Surrogate-model predictions

| formula | theory | remark | result |
|---|---|---|---|
| ZrH2(112) (I4/mmm)/LaZn(110) (Pm-3m) stack | surrogate r2SCAN+rVV10 | - | interface separation energy 1.81 J/m^2 |
| Cr(110) on KBr(110) (rock salt structure) | surrogate r2SCAN+rVV10 | this method failed a lab check: a work of adhesion's change between two substrates | work of interfacial separation per unit area 0.51 J/m^2 |
| Cmcm Nb2B3(010) on R-3m LaCuO2(01-12) | surrogate r2SCAN+rVV10 | this method failed a lab check: work of separation | interface separation energy 2.24 J/m^2 |
| Fm-3m Pb(110) on Pm-3m Sr3BiN(100) | surrogate r2SCAN+rVV10 | this method failed a lab check: work of separation | interface separation energy 0.95 J/m^2 |
| ZnS(0001)A (P63mc)/NaYS2(0001) (R-3m) stack | surrogate r2SCAN+rVV10 | - | interface separation energy 0.27 J/m^2 |
| Pt3Ge(112) (I4/mcm)/Co2FeSi(110) (Fm-3m) stack | surrogate r2SCAN+rVV10 | - | interface separation energy 3.8 J/m^2 |
| SrCN2(11-20) (R-3m)/BaO2(001) (I4/mmm) stack | surrogate r2SCAN+rVV10 | - | interface separation energy 0.62 J/m^2 |
| Pt(111) (Fm-3m)/Li2ZrF6(10-11) (P-31m) stack | surrogate r2SCAN+rVV10 | this method failed a lab check: work of separation | interface separation energy 0.35 J/m^2 |
| LuPd(110) (Pm-3m)/Rb2PtC2(11-20) (P-3m1) stack | surrogate r2SCAN+rVV10 | this method failed a lab check: work of separation | interface separation energy 1.16 J/m^2 |
| Mo3Si(100) (Pm-3n)/SrZnF4(001) (I41/a) stack | surrogate r2SCAN+rVV10 | this method failed a lab check: work of separation | interface separation energy 0.85 J/m^2 |
| Pd2Si(10-10) (P-62m)/NbP(001) (I41md) stack | surrogate r2SCAN+rVV10 | - | interface separation energy 4.38 J/m^2 |
| CuMnAs(100) (P4/nmm)/Nb21S8(110) (I4/m) stack | surrogate r2SCAN+rVV10 | - | interface separation energy 2.9 J/m^2 |
| GeF2(101) (P212121)/OsSb2(110) (Pnnm) stack | surrogate r2SCAN+rVV10 | - | interface separation energy 0.34 J/m^2 |
| Al-terminated Ta2AlC(0001)/Re(0001) interface | surrogate r2SCAN+rVV10 | this method has passed no lab check, and failed one on pairs that react | work of interfacial separation per unit area 4.29 J/m^2 |
| HgIn(11-20) (R-3m)/SrSi6N8(110) (Imm2) stack | surrogate r2SCAN+rVV10 | this method failed a lab check: work of separation | interface separation energy 1.81 J/m^2 |
| Pd7Se2(10-1) (P21/c)/ZrS3(001) (P21/m) stack | surrogate r2SCAN+rVV10 | this method failed a lab check: work of separation | interface separation energy 0.91 J/m^2 |
| Ni3S2(01-12) (R32)/Re(10-11) (P63/mmc) stack | surrogate r2SCAN+rVV10 | - | interface separation energy 4.03 J/m^2 |
| P21212 Pd7Se4(010) on I-42d CuInSe2(101) | surrogate r2SCAN+rVV10 | this method failed a lab check: work of separation | interface separation energy 1.19 J/m^2 |
| ThCu2P2(0001) (P-3m1)/Li2S(111) (Fm-3m) stack | surrogate r2SCAN+rVV10 | - | interface separation energy 1.08 J/m^2 |
| LaInO3(100)/Zr(0001) interface | surrogate r2SCAN+rVV10 | this method failed a lab check: a work of adhesion's change between two substrates | work of interfacial separation per unit area 3.48 J/m^2 |
| Ca3Ti2O7(110) (Cmc21)/GdNbO4(010) (C2/c) stack | surrogate r2SCAN+rVV10 | - | interface separation energy 1.16 J/m^2 |
| NbGa3(001) (I4/mmm)/HfIr3(100) (Pm-3m) stack | surrogate r2SCAN+rVV10 | - | interface separation energy 6.07 J/m^2 |
| TaS2(0001) (P63/mmc)/InGaO3(0001) (P63/mmc) stack | surrogate r2SCAN+rVV10 | this method failed a lab check: work of separation | interface separation energy 0.27 J/m^2 |
| BaNb4O6(100) (P4/mmm)/AgInS2(110) (I-42d) stack | surrogate r2SCAN+rVV10 | this method failed a lab check: work of separation | interface separation energy 1.73 J/m^2 |
| HfB12(111) (Fm-3m)/BaAgP(0001) (P63/mmc) stack | surrogate r2SCAN+rVV10 | this method failed a lab check: work of separation | interface separation energy 1.32 J/m^2 |
| Co2MnGa(110) (Fm-3m)/NbBO4(100) (I41/amd) stack | surrogate r2SCAN+rVV10 | this method failed a lab check: work of separation | interface separation energy 1.61 J/m^2 |
| Cu(111) (Fm-3m)/Fe2B(211) (I4/mcm) stack | surrogate r2SCAN+rVV10 | - | interface separation energy 3.61 J/m^2 |
| LaPO4(010)/Pb(111) interface | surrogate r2SCAN+rVV10 | this method failed a lab check: a work of adhesion's change between two substrates | work of interfacial separation per unit area 0.34 J/m^2 |
| ZnTiO3(0001) (R-3)/CaPdF6(11-20) (R-3) stack | surrogate r2SCAN+rVV10 | - | interface separation energy 0.8 J/m^2 |
| I4/mcm W5Si3(101) on C2/m TaSb2(10-1) | surrogate r2SCAN+rVV10 | - | interface separation energy 2.36 J/m^2 |
| TaAs(001) (I41md)/Co2Si(001) (Pnma) stack | surrogate r2SCAN+rVV10 | - | interface separation energy 4.59 J/m^2 |
| Ce(111) on Nb2C(0001) (anti-CdI2 structure) | surrogate r2SCAN+rVV10 | this method has passed no lab check, and failed one on pairs that react | work of interfacial separation per unit area 3.35 J/m^2 |